K(110) coating on α-cristobalite-structured SiO2(001); ML-r2SCAN+rVV10; separation between the metal and substrate slabs 1.1 Å
Rh(111) coating on Sc2O3(110); ML-r2SCAN+rVV10; separation between the metal and substrate slabs 2.0 Å
NiAl(110) on TiAl-ended Ti3AlN(001) (antiperovskite structure); ML-r2SCAN+rVV10; separation between the metal and substrate slabs 2.2 Å
Bi(0001) coating on LiTaO3(10−10); ML-r2SCAN+rVV10; separation between the metal and substrate slabs 2.3 Å
Sr(111) coating on TaN-ended Ta2N(−12−11); ML-r2SCAN+rVV10; separation between the metal and substrate slabs 2.7 Å
Cd(0001) coating on polar orthorhombic hafnia-structured HfO2(100); ML-r2SCAN+rVV10; separation between the metal and substrate slabs 2.6 Å
In(101) coating on 4H-structured SiC(11−20); ML-r2SCAN+rVV10; separation between the metal and substrate slabs 2.2 Å
Pd(001) coating on Ti-ended Ti2AlN(0001); ML-r2SCAN+rVV10; separation between the metal and substrate slabs 2.0 Å
Cd(0001) coating on La2SiO5(100); ML-r2SCAN+rVV10; separation between the metal and substrate slabs 2.8 Å
CuAu(101) coating on rutile-structured SiO2(100); ML-r2SCAN+rVV10; separation between the metal and substrate slabs 2.8 Å
Al(001) coating on Sr-ended SrSnO3(010); ML-r2SCAN+rVV10; separation between the metal and substrate slabs 2.4 Å
Pd(001) coating on N-ended Ti3AlN(111); ML-r2SCAN+rVV10; separation between the metal and substrate slabs 1.2 Å
Y(0001) on ZrO2-ended BaZrO3(001) (cubic perovskite structure); ML-r2SCAN+rVV10; separation between the metal and substrate slabs 1.9 Å
Li(110) coating on BaO(001); ML-r2SCAN+rVV10; separation between the metal and substrate slabs 2.5 Å
Ir(111) on Nb2C(0001) (anti-CdI2 structure); ML-r2SCAN+rVV10; separation between the metal and substrate slabs 2.3 Å
Ru(0001) coating on Ti-ended Ti2AlN(0001); ML-r2SCAN+rVV10; separation between the metal and substrate slabs 2.2 Å